Q: What does ML-r2SCAN+U give for V4MoCuO12 in C2, monoclinic?
A: The incompressibility K is 70 GPa.

Task: estimate the ML-r2SCAN+rVV10 result for MgK5SbTe2 in Cmce, orthorhombic.
Answer: mass density 2.80 g/cc

Q: What does ML-r2SCAN+U give for PbMn2BaF12 in R-3, rhombohedral?
A: The electron effective mass along the c axis is 5.3 m0.

Task: estimate the ML-r2SCAN+rVV10 result for SrCaZn in P4/nmm.
Answer: spectral reflectance R(λ) at 450 nm 53.4 %

Task: estimate the ML-r²SCAN result for Li3AsSe3 in Cmcm, orthorhombic.
Answer: electron effective mass along the c axis 0.78 m0

Q: What does ML-r²SCAN give for Rh4PdSb3 in C2?
A: The binding energy per atom relative to free atoms (SOC included) is 4.48 eV/atom.

Q: What does ML-r²SCAN give for RhNiYSi2 in I-4m2, tetragonal?
A: The elastic constant C12 is 91 GPa.

Task: estimate the ML-r²SCAN result for CuPr4S3 in I4/mmm, tetragonal.
Answer: atomic volume 25.0 Å³ per atom

Q: What does ML-r²SCAN give for MoCa3N4 in Pmn21, orthorhombic?
A: The wavenumber ν̃ of the most intense IR line is 669 1/cm.

Task: estimate the ML-r2SCAN+rVV10 result for P4/mmm CuAu(001) on P42/mnm Bi2MgO6(110).
Answer: interface dipole potential -2.62 eV

Q: What does ML-r²SCAN give for Ni5IrIn6 in Cmmm, orthorhombic?
A: The ħω of the lowest plasmon is 13.1 eV.

Q: What does ML-r²SCAN give for BTi7N8 in Fm-3m?
A: The elastic constant C12 is 143 GPa.

Task: estimate the ML-r²SCAN result for PdSn4Sr4C3 in P21/m, monoclinic.
Answer: average interband dielectric loss factor ε″ over the 800–2500 nm band 17.4

Q: What does ML-r2SCAN with spin–orbit coupling give for C12I9Cl4N2O2 in P-1, triclinic?
A: The k-linear conduction-band spin-splitting coefficient is 0.0000 eV Å.

Task: estimate the ML-r²SCAN result for IrCo2In12Mn in R-3m, rhombohedral.
Answer: maximum local magnetic moment 3.63 μ_B

Q: What does ML-r2SCAN+rVV10 give for Y14Sr9Sb2Te28S5 in P-1, triclinic?
A: The first moment of the normalized phonon density of states is 115 1/cm.